Learned estimates of DFT results for known or invented materials (not first-principles results):

FrMn(HSO4)(SO4)·2H2O (space group P1), (011) surface, from the bulk band edges; ML-HSE; ionization potential (IP): 6.93 eV
Y3WO6(BO3) (space group P6_3, #173), (11-20) face, from the bulk band edges; ML-HSE; ionization potential (IP): 6.55 eV
ThZrMn2Te3Se3 (space group P-1), (001) surface, from the bulk band edges; ML-HSE; ionization potential (IP): 5.68 eV
Bi2U2O9 (space group Pbcn, #60), (100) face, from the bulk band edges; ML-r²SCAN; ionization potential (IP): 6.08 eV
Mg2Ga2O5 (space group Ima2, #46), (101) face, from the bulk band edges; ML-HSE; ionization potential (IP): 6.64 eV
Hf2ZrSiO8 (space group I-42m, #121), (213) face, from the bulk band edges; ML-HSE; ionization potential (IP): 8.57 eV
ordered Cd0.5Zn0.5Te (space group P-4m2, #115), (001) face, from the bulk band edges; ML-r2SCAN+rVV10; ionization potential (IP): 5.19 eV
ZnHfO3 (space group Ibam), (100) surface, from the bulk band edges; ML-r²SCAN; ionization potential (IP): 6.61 eV
TiGe4O10 (space group P-1, #2), (011) face, from the bulk band edges; ML-HSE; ionization potential (IP): 9.14 eV
MnCr2Se4 (space group C2/m, #12), (001) face, from the bulk band edges; ML-HSE; ionization potential (IP): 5.74 eV
Zn2Ti3O8 (space group C2/m, #12), (010) face, from the bulk band edges; ML-HSE; ionization potential (IP): 7.93 eV
CuFeSc2O6 (space group R-3m, #166), (10-11) face, from the bulk band edges; ML-r²SCAN; ionization potential (IP): 6.02 eV
ordered Ca21Sb10.5As4P1.5 (space group P2_1/c, #14), (10-1) face, from the bulk band edges; ML-r2SCAN+rVV10; ionization potential (IP): 3.70 eV
NaO3 (space group Imm2), (110) surface, from the bulk band edges; ML-r²SCAN; ionization potential (IP): 5.85 eV
La2HoNbV2Cd6O18 (space group C222, #21), (001) face, from the bulk band edges; ML-r²SCAN (remark: 4f levels left out); ionization potential (IP): 5.96 eV
sodium triborate (space group Pna2_1, #33), (010) face, from the bulk band edges; ML-r²SCAN; ionization potential (IP): 7.63 eV
Sr2GaSiP (space group P21/m), (001) surface, from the bulk band edges; ML-HSE; ionization potential (IP): 2.35 eV
Ca2Bi2O2S3 (space group C2/m), (001) surface, from the bulk band edges; ML-HSE; ionization potential (IP): 5.25 eV
ordered K0.5Na0.5F (space group R-3m, #166), (11-20) face, from the bulk band edges; ML-r²SCAN; ionization potential (IP): 6.82 eV
Sr3YHO4 (space group I4/mcm, #140), (112) face, from the bulk band edges; ML-r²SCAN; ionization potential (IP): 3.01 eV
Y(HSO4)3·H2O (space group P-1, #2), (010) face, from the bulk band edges; ML-r²SCAN; ionization potential (IP): 8.47 eV
terbium stannate (space group P-1, #2), (001) face, from the bulk band edges; ML-HSE (remark: 4f levels left out); ionization potential (IP): 7.16 eV
Al2Sn2O7 (space group Fd-3m, #227), (110) face, from the bulk band edges; ML-HSE; ionization potential (IP): 7.63 eV
YSc3Se6 (space group I4_1, #80), (110) face, from the bulk band edges; ML-HSE; ionization potential (IP): 5.92 eV